Rough figures, taken from calculations and perturbed at random.

When interstitial Ni diffusion in rhombohedral LiTaO<sub>3</sub> (neutral) is treated with approximate r2SCAN meta-GGA, the migration barrier (within the (0 0 1) plane) is 0.86 eV.
Within the approximate r2SCAN meta-GGA approximation, the migration barrier (along [0 1 0]) for interstitial Au diffusion in θ-Al<sub>2</sub>O<sub>3</sub> (+1 charge state) takes the value 0.63 eV.
[approximate HSE06 hybrid DFT] The migration barrier (in all three dimensions) for Au migration by the interstitial mechanism in GaAs (F-43m, zinc-blende, charge +1) is about 0.01 eV.
For interstitial Zr diffusion in zincblende BN (+4 charge state) (remark: In r2SCAN a form with the displaced host atom further from the guest, or the host further rearranged, lies up to 0.6 eV below the lowest compact form), we find the approximate HSE06 hybrid DFT migration barrier (in all three dimensions) to be about 4.0 eV.
Here the migration barrier (along [0 0 1]) for interstitial P diffusion in polar orthorhombic HfO<sub>2</sub> (+5 charge state) is given by approximate r2SCAN meta-GGA as 1.38 eV.
For reference, the approximate r2SCAN meta-GGA migration barrier (in all three dimensions) for In migration by the vacancy mechanism in ZnTe (F-43m, zinc-blende, on Zn's site, paired with a vacancy of Zn, charge -1) is 1.31 eV.
Based on approximate r2SCAN meta-GGA, the migration barrier (in all three dimensions) for Ta-vacancy-assisted migration of Ta-site Zn in bcc Ta is estimated at 0.75 eV.
With exchange and correlation described by approximate HSE06 hybrid DFT, the migration barrier (within the (0 0 1) plane) for Ar migration by the interstitial mechanism in AlN (P63mc, wurtzite, charge 0) (remark: r2SCAN's barrier changed by +0.46 eV from the smaller supercell to the larger, so it may not be converged in the cell's size) is 1.40 eV.
The migration barrier (within the (0 0 1) plane) obtained with approximate HSE06 hybrid DFT for interstitial Ti diffusion in wurtzite BeO (+4 charge state) (remark: In r2SCAN another form that isn't compact lies up to 0.1 eV below the one that the barrier counts from) is about 1.92 eV.
Going by approximate HSE06 hybrid DFT, the migration barrier (in all three dimensions) for interstitial Na diffusion in diamond-cubic Ge (+1 charge state) should be about 0.56 eV.
The approximate HSE06 hybrid DFT number for the migration barrier (along [1 -1 -1]) of Hf-vacancy-assisted migration of Hf-site Si in monoclinic HfO<sub>2</sub> (-4 charge state) is about 4.66 eV.
If you need the migration barrier (along [0 1 0]) for interstitial Co diffusion in ordered crystalline InGaZnO<sub>4</sub> (+2 charge state, unpaired electrons: 3), approximate HSE06 hybrid DFT gives 0.14 eV.
The migration barrier (within the (0 0 1) plane) obtained with approximate r2SCAN meta-GGA for interstitial Fe diffusion in 4H-SiC (neutral, unpaired electrons: 2) is 2.24 eV.
In the case of interstitial Al diffusion in rutile GeO<sub>2</sub> (+3 charge state), the migration barrier (along [0 0 1]) from approximate r2SCAN meta-GGA is 0.87 eV.
Note that the approximate HSE06 hybrid DFT migration barrier (along [0 0 1]) for interstitial Zn diffusion in rutile TiO<sub>2</sub> (+2 charge state) is 0.1 eV.
[approximate HSE06 hybrid DFT] The migration barrier (in all three dimensions) for C-vacancy-assisted migration of C-site O in 3C-SiC (+2 charge state) is 5.5 eV.
